Machine-learning estimates for real and hypothetical materials:

When substitutional rhodium on the beryllium site in LiBeGaTe3 (Cm, no. 8) is calculated with ML-r2SCAN+rVV10 with HSE06 band edges (remark: further charges may be stable), the transition level above valence band (+1/0) is 0.26 eV.
We ran ML-DD-RSH-CAM on substitutional selenium on the phosphorus site in SrMgP2 (P-62m, no. 189) (remark: further charges may be stable) and found that its transition level above valence band (+1/0) is 0.41 eV.